| Crystal | Space group | Case | Functional | Remark | Result |
|---|---|---|---|---|---|
| non-crystalline Hf–Sc–Si–O (28.96 at.% Hf, 4.43 at.% Sc, 0.68 at.% Si and 65.93 at.% O) | - | - | ML-r2SCAN+rVV10 | a learned potential made the glass | elastic modulus 148 GPa |
| CsK2As | Fm-3m | Fe on K's site | ML-r2SCAN+rVV10 with HSE06 band edges | further charges may be stable | (+/0) CTL above the VBM 0.9 eV |
| Sc$_{2}$Cu$_{5}$CoB$_{2}$(2-1-13) slab | #146 | - | ML-r2SCAN | - | WF 4.1 eV |
| non-crystalline Si–Sc–O (27.9 at.% Si, 6.5 at.% Sc and 65.6 at.% O) | - | - | ML-HSE06 | a learned potential made the glass | estimated electronic band gap taking tail states into account 5.8 eV |
| double perovskite Sr$_{2}$MgMoO$_{6}$ | #14 | - | ML-r2SCAN | - | m$_{h}$* 3 m₀ |
| monoclinic Cu$_{6}$Sn$_{5}$ (100) on tetragonal BAsO$_{4}$ (100) | - | - | ML-r2SCAN+rVV10 with HSE06 band edges | this method failed a lab check | Schottky barrier height for electrons 0.7 eV |
| Co$_{15}$RhAl$_{15}$B | #7 | - | ML-r2SCAN | - | estimated E$_{g}$ 0.0 eV |
| Ga$_{4}$SnS$_{4}$ | #205 | migration of the Ga vacancy, ion charge: 2, path: the easiest | ML-HSE06 on a learned potential's paths | - | migration barrier E$_{m}$ 1.2 eV |
| Cmm2 V2MoO8(010) on Fm-3m MgSe(100) | - | - | ML-r2SCAN+rVV10 | this method failed a lab check | work per unit area to separate the interface into two free surfaces 1.0 J m⁻² |
| junction between AgNbO$_{3}$ and La$_{0.5}$Bi$_{0.5}$Al$_{0.5}$Ga$_{0.5}$O$_{3}$ on KSbO$_{3}$(001) | - | - | an ML model of a dielectric-dependent hybrid with spin–orbit coupling | this method failed a lab check | ΔE$_{v}$ (AgNbO$_{3}$ relative to La$_{0.5}$Bi$_{0.5}$Al$_{0.5}$Ga$_{0.5}$O$_{3}$) 0.4 eV |
| InO$_{2}$(120) slab | #58 | - | ML-r2SCAN | - | E$_{ad}$ of H using r²SCAN -1.9 eV |
| BaMgNiF$_{6}$ | #64 | - | ML-r2SCAN+U | - | bulk modulus B$_{0}$ 73 GPa |